A fitted model's guesses (not first-principles results)

| Formula | Functional | Remark | Work of separation [J/m²] |
|---|---|---|---|
| 2L-As2S3 | ML-r²SCAN+rVV10 | this method failed a lab check | 0.261 |